B6H6N2O5 [P-1] by ML-r2SCAN+rVV10 -> distance to the next valence band 0.031 eV
O4SnSr3 [C2/m] by ML-r²SCAN -> distance to the next valence band 1.438 eV
AgAlLa2S5 [Cmc21] by ML-r²SCAN -> distance to the next valence band 0.013 eV
Al4Be6GaN14P3 [P-1] by ML-r²SCAN -> distance to the next valence band 0.077 eV
C6H6W2O5 [P-1] by ML-r2SCAN+rVV10 -> distance to the next valence band 0.020 eV
BrCl6Ru [C2/c] by ML-r2SCAN+rVV10 -> distance to the next valence band 0.006 eV
Hf2N2S [P-3m1] by ML-r²SCAN -> distance to the next valence band 0.897 eV
As2Li3Pr [P-3m1] by ML-r²SCAN -> distance to the next valence band 0.045 eV
F2H2SeTeZr2 [R3m] by ML-r2SCAN+rVV10 -> distance to the next valence band 0.272 eV
zinc indate [Pm] by ML-r²SCAN -> distance to the next valence band 0.041 eV
AsInS8Se2 [Pm] by ML-r²SCAN -> distance to the next valence band 0.128 eV
VPO4 [Pc] by ML-r²SCAN -> distance to the next valence band 0.011 eV
Br2CaFK [P21/m] by ML-r2SCAN+rVV10 -> distance to the next valence band 0.012 eV
Ba3Br4F4Sr [P4mm] by ML-r²SCAN -> distance to the next valence band 0.000 eV
TlSn2At5 [Pc] by ML-r2SCAN+rVV10 -> distance to the next valence band 0.166 eV
CaB2Te2S6 [P-1] by ML-r2SCAN+rVV10 -> distance to the next valence band 0.529 eV
Cu2GeO4Zn [C2] by ML-r2SCAN+rVV10 -> distance to the next valence band 0.260 eV
Y8CrMo7N24 [C2/m] by ML-r²SCAN -> distance to the next valence band 0.060 eV
C10Na16F6N10O2Si [P-1] by ML-r2SCAN+rVV10 -> distance to the next valence band 0.005 eV
Be2Cl8Rb2Sr [R-3m] by ML-r²SCAN -> distance to the next valence band 0.004 eV
Ca2CrF10Sc [P2/m] by ML-r²SCAN -> distance to the next valence band 0.009 eV
Ca3HgSe4 [P-43m] by ML-r2SCAN+rVV10 -> distance to the next valence band 0.000 eV
Cs2I3Lu2Nd3S10 [P2] by ML-r²SCAN -> distance to the next valence band 0.047 eV
AgCCsO3 [Ibca] by ML-r²SCAN -> distance to the next valence band 0.002 eV
AlNaS2 [R-3c] by ML-r²SCAN -> distance to the next valence band 0.006 eV
LaMo2O8Rb [Pbcn] by ML-r²SCAN -> distance to the next valence band 0.000 eV
K4O5S2V2 [C2/m] by ML-r²SCAN -> distance to the next valence band 0.271 eV
TlLaSeS [P63mc] by ML-r2SCAN+rVV10 -> distance to the next valence band 0.765 eV
Ag3Ga8S14Ti [Cm] by ML-r2SCAN+rVV10 -> distance to the next valence band 0.563 eV
Ag4Al3GaLa8Te16 [R3m] by ML-r2SCAN+rVV10 -> distance to the next valence band 0.041 eV
AgAlSeTe [I212121] by ML-r²SCAN -> distance to the next valence band 0.101 eV
UHIBr [R3m] by ML-r2SCAN+rVV10 -> distance to the next valence band 0.007 eV